Estimates, from a fitted model

Columns: ML-estimated θ_D [kelvin]; ML-estimated volume per atom [Å³]; ML-estimated polycrystalline Young's modulus [GPa]
Eu2B4W5 = 332, 15.13, 250
SrFe4P12 = 654, 14.18, 267
Pd7Y3O2 = 266, 15.79, 142
Pd3Se4 = 211, 20.2, 57
MgSnP2 = 346, 24.7, 74
Tb2Cd = 188, 27.9, 65
K2Zn9Te3Pt3Se10 = 208, 24.5, 50
CaMg2Cu2Ge2P6 = 377, 19.23, 96
LiPd1.5Pt0.5Ge = 233, 13.64, 90
YCrSi3 = 443, 15.97, 193
ClIr2Ge2 (Cc) = 231, 17.32, 125
LaNi4Rh = 355, 14.80, 171
LiIn3F10 = 318, 13.05, 65
La3Au4Ge4 = 247, 21.7, 103
AlInTe3 = 175, 33.6, 34.8
TiMn2In (Fm-3m) = 340, 16.01, 138